| crystal | space group | theory | permittivity at 633 nm (ε2) |
|---|---|---|---|
| MnFe3Cu3S8 | Pmn21, #31 | ML-r2SCAN meta-GGA | 11.5 |
| CaRu2Zn2B | P4/mmm, #123 | ML-r2SCAN meta-GGA | 10.4 |